According to ML-r²SCAN, TiFe/InAlP2(001) has an interfacial energy of 0.31 J/m².

At the ML-r²SCAN level, ZrAl3/InAlP2(001) shows an interfacial energy of 0.64 J/m².